Predictions of a model fitted to DFT for known or invented materials (not first-principles results).

When Ti3Zr2As2 (C2/m) is calculated with ML-DFT-r2SCAN, the interband contribution to ε2 at 0.75 eV is 45.6.

When Ni2MgBi4 (C2/m) is calculated with ML-DFT-r2SCAN, the interband contribution to ε2 at 0.75 eV is 56.

When HfZr3B4 (Pmm2) is calculated with ML-DFT-r2SCAN, the interband contribution to ε2 at 0.75 eV is 18.8.

When Ta2Mn9Zn (P-42m) is calculated with ML-DFT-r2SCAN, the interband contribution to ε2 at 0.75 eV is 51.

We ran ML-r2SCAN+rVV10 on Sn5PTe4 (Imm2) and found that its interband contribution to ε2 at 0.75 eV is 13.5.

When Pd2Au3 (P4/nmm) is calculated with ML-DFT-r2SCAN, the interband contribution to ε2 at 0.75 eV is 31.4.

When Y3TaPd12 (P4/mmm) is calculated with ML-DFT-r2SCAN, the interband contribution to ε2 at 0.75 eV is 8.0.

When Eu5IrS4 (I4/mmm) is calculated with ML-r2SCAN+rVV10, the interband contribution to ε2 at 0.75 eV is 15.3.